Estimates from a network trained on simulations for materials that may not exist:

When La2Ag2In (space group P4/mbm) is calculated with ML-DFT-r2SCAN, the cohesive energy with spin-orbit coupling is 3.6 eV/atom.
When Mg3GeSb6Te16 (space group P-3m1, #164) is calculated with ML-r2SCAN+rVV10, the cohesive energy with spin-orbit coupling is 2.6 eV/atom.